# Neural-network predictions for known or invented materials (not calculations)

C on N's site in Zr3N4 [I-43d] was studied in ML-hybrid DFT (HSE06) (remark: further charges may be stable), where its (0/+) charge transition level below the CBM equals 1.06 eV.
Within ML-hybrid DFT (HSE06), ruthenium at the oxygen position in monoclinic beryllium zinc copper oxide Be$_{4}$Zn$_{3}$CuO$_{8}$ [Pm] (remark: further charges may be stable) is found to have a (0/+) charge transition level below the CBM of 1.82 eV.
Y on Cd's site in Cu2CdSiSeS3 [Cm] was studied in ML-hybrid DFT (HSE06) (remark: further charges may be stable), where its (0/+) charge transition level below the CBM equals 0.05 eV.
Promethium at the germanium position in monoclinic CdGeAsP [Cc] was studied in ML-r²SCAN with HSE06 band edges (remark: further charges may be stable; 4f levels left out), where its (0/+) charge transition level below the CBM equals 0.91 eV.
Nitrogen at the sulfur position in tetragonal PtS was studied in ML-r²SCAN with HSE06 band edges (remark: further charges may be stable), where its (0/+) charge transition level below the CBM equals 1.50 eV.
Tungsten at the niobium position in monoclinic AgGeNbO$_{5}$ [C2/c] was studied in ML-r²SCAN with HSE06 band edges (remark: further charges may be stable), where its (0/+) charge transition level below the CBM equals 0.60 eV.
Substitutional chlorine on the oxygen site in Ba2CoTaO6 [Fm-3m] was studied in ML-hybrid DFT (HSE06) (remark: further charges may be stable), where its (0/+) charge transition level below the CBM equals 1.02 eV.
A selenium vacancy in orthorhombic Ag$_{3}$TaSe$_{2}$O$_{2}$ [Cmm2] was studied in ML-DD-RSH-CAM (remark: further charges may be stable), where its (0/+) charge transition level below the CBM equals 2.04 eV.
Within ML-hybrid DFT (HSE06), zirconium at the tellurium position in monoclinic Ag$_{2}$In$_{2}$TeSe$_{3}$ [C2] (remark: further charges may be stable) is found to have a (0/+) charge transition level below the CBM of 0.25 eV.
An antimony interstitial in cubic gallium indium antimonide GaIn$_{3}$Sb$_{4}$ [P$\bar{4}$3m] was studied in ML-r²SCAN+rVV10 with HSE06 band edges (remark: further charges may be stable), where its (0/+) charge transition level below the CBM equals 0.00 eV.
Indium at the boron position in zincblende BN was studied in ML-hybrid DFT (HSE06) (remark: further charges may be stable), where its (0/+) charge transition level below the CBM equals 5.12 eV.
Magnesium at the cadmium position in tetragonal CdZnGe$_{2}$P$_{4}$ [I$\bar{4}$] was studied in ML-r²SCAN with HSE06 band edges (remark: further charges may be stable), where its (0/+) charge transition level below the CBM equals 2.08 eV.
A chlorine vacancy in orthorhombic Ca$_{5}$(BO$_{3}$)$_{3}$Cl [Pnma] was studied in ML-r²SCAN with HSE06 band edges (remark: further charges may be stable), where its (0/+) charge transition level below the CBM equals 2.06 eV.
Within ML-r²SCAN with HSE06 band edges, a zinc antisite on the sulfur site in tetragonal zinc beryllium sulfide Zn$_{3}$BeS$_{4}$ [I$\bar{4}$2m] (remark: further charges may be stable) is found to have a (0/+) charge transition level below the CBM of 1.78 eV.
Silicon at the aluminum position in monoclinic calcium aluminum arsenide Ca$_{3}$Al$_{2}$As$_{4}$ [C2/c] was studied in ML-r²SCAN with HSE06 band edges (remark: further charges may be stable), where its (0/+) charge transition level below the CBM equals 0.34 eV.
Within ML-hybrid DFT (HSE06), Eu on Ca's site in Li4Ca2MgSi2N6 [C2/m] (remark: further charges may be stable) is found to have a (0/+) charge transition level below the CBM of 2.57 eV.
Zirconium at the yttrium position in cubic yttrium gold antimonide Y$_{3}$Au$_{3}$Sb$_{4}$ [I$\bar{4}$3d] was studied in ML-DD-RSH-CAM (remark: further charges may be stable), where its (0/+) charge transition level below the CBM equals 0.00 eV.
Within ML-DD-RSH-CAM, an oxygen vacancy in orthorhombic Sc$_{7}$IrSe$_{10}$O [Cmmm] (remark: further charges may be stable) is found to have a (0/+) charge transition level below the CBM of 0.64 eV.
Within ML-hybrid DFT (HSE06), substitutional rhodium in triclinic P [P$\bar{1}$] (remark: further charges may be stable) is found to have a (0/+) charge transition level below the CBM of 1.83 eV.
Aluminum at the beryllium position in orthorhombic BaSr$_{2}$Be$_{6}$Si$_{6}$O$_{21}$ [Cmc2$_{1}$] was studied in ML-r²SCAN with HSE06 band edges (remark: further charges may be stable), where its (0/+) charge transition level below the CBM equals 0.88 eV.
Chlorine at the oxygen position in orthorhombic Sb$_{4}$O$_{4}$(SO$_{4}$)(OH)$_{2}$ [Pca2$_{1}$] was studied in ML-hybrid DFT (HSE06) (remark: further charges may be stable), where its (0/+) charge transition level below the CBM equals 1.87 eV.
F on O's site in MgSiO3 [C2/c] was studied in ML-r²SCAN with HSE06 band edges (remark: further charges may be stable), where its (0/+) charge transition level below the CBM equals 1.01 eV.
A tellurium antisite on the oxygen site in orthorhombic Zn$_{4}$Te$_{3}$O [Pmn2$_{1}$] was studied in ML-r²SCAN+rVV10 with HSE06 band edges (remark: further charges may be stable), where its (0/+) charge transition level below the CBM equals 1.74 eV.
Within ML-r²SCAN with HSE06 band edges, a lanthanum interstitial in orthorhombic lanthanum lithium sulfide LaLiS$_{2}$ [Pnma] (remark: further charges may be stable) is found to have a (0/+) charge transition level below the CBM of 0.13 eV.
Se on Sb's site in K2AgSb [Cmcm] was studied in ML-DD-RSH-CAM (remark: further charges may be stable), where its (0/+) charge transition level below the CBM equals 0.13 eV.
Within ML-hybrid DFT (HSE06), nitrogen at the oxygen position in tetragonal barium molybdenum oxide BaMoO$_{4}$ [I4$_{1}$/a] (remark: further charges may be stable) is found to have a (0/+) charge transition level below the CBM of 3.56 eV.
Within ML-DD-RSH-CAM, zirconium at the tin position in tetragonal beryllium tin arsenide BeSnAs$_{2}$ [I$\bar{4}$2d] (remark: further charges may be stable) is found to have a (0/+) charge transition level below the CBM of 1.50 eV.
Within ML-r²SCAN with HSE06 band edges, sodium at the gallium position in tetragonal ZnGa$_{2}$GeN$_{4}$ [I$\bar{4}$2m] (remark: further charges may be stable) is found to have a (0/+) charge transition level below the CBM of 2.59 eV.
A niobium vacancy in tetragonal intermetallic Ti$_{2}$NbPdBi$_{2}$ [I$\bar{4}$2d] was studied in ML-r²SCAN with HSE06 band edges (remark: further charges may be stable), where its (0/+) charge transition level below the CBM equals 0.34 eV.
Within ML-r²SCAN with HSE06 band edges, silicon at the aluminum position in hexagonal aluminum nitride AlN [P6$_{3}$mc] (remark: further charges may be stable) is found to have a (0/+) charge transition level below the CBM of 0.12 eV.
Within ML-hybrid DFT (HSE06), fluorine at the oxygen position in tetragonal barium lanthanum platinum oxide BaLa$_{2}$PtO$_{5}$ [P4/mbm] (remark: further charges may be stable) is found to have a (0/+) charge transition level below the CBM of 0.87 eV.
Within ML-hybrid DFT (HSE06), tantalum at the hafnium position in rhombohedral hafnium zirconium sulfide Hf$_{3}$ZrS$_{8}$ [R$\bar{3}$m] (remark: further charges may be stable) is found to have a (0/+) charge transition level below the CBM of 0.35 eV.